Rough figures, taken from calculations and perturbed at random.

With approximate r2SCAN+rVV10 with HSE06 band edges, the Schottky barrier to the conduction band for the WSe2 monolayer/Ru(10-10) interface (remark: this method failed a lab check: a barrier's change between two contacts, against spectra) is about 0.57 eV.
Estimated Schottky barrier to the conduction band for CdTe(001) with an YGa overlayer (remark: this method failed its lab check) (approximate r2SCAN with HSE06 band edges): about 0.46 eV.
Within approximate r2SCAN+rVV10 with HSE06 band edges, the Schottky barrier to the conduction band for a Mo2C(101)/BaH2(001) stack (remark: this method failed a lab check: a barrier's change between two metals on one substrate) comes to about 1.03 eV.
Within approximate r2SCAN+rVV10 with HSE06 band edges, the Schottky barrier to the conduction band for a Ta2C(0001)/MgS(100) stack (remark: this method failed a lab check: a barrier's change between two metals on one substrate) comes to about 0.54 eV.
For Cd2SeTe(001) with a Nb3Sn overlayer (remark: this method failed its lab check), the approximate r2SCAN with HSE06 band edges Schottky barrier to the conduction band is about 0.63 eV.
The predicted Schottky barrier to the conduction band for Si(100) with a CoSi overlayer, with segregated Be (remark: this method failed its lab check), using approximate r2SCAN with HSE06 band edges, is 0.58 eV.
The predicted Schottky barrier to the conduction band for Sn(100) on B2O3(01−11) (trigonal boria structure), using approximate r2SCAN+rVV10 with HSE06 band edges, is about 2.67 eV.
The short answer is that the approximate r2SCAN+rVV10 with HSE06 band edges Schottky barrier to the conduction band for I41md TaP(101) on I41/amd TiO2(101) (remark: this method failed a lab check: a barrier's change between two metals on one substrate) is about 0.43 eV.
The approximate r2SCAN with HSE06 band edges data give the Schottky barrier to the conduction band for β-Ga2O3(001) with a Na overlayer (remark: this method failed its lab check) as about 1.05 eV.
The approximate r2SCAN+rVV10 with HSE06 band edges value of the Schottky barrier to the conduction band for a Pt2Ge3(100)/CaBr2(100) stack (remark: this method failed a lab check: a barrier's change between two metals on one substrate) is 2.67 eV.
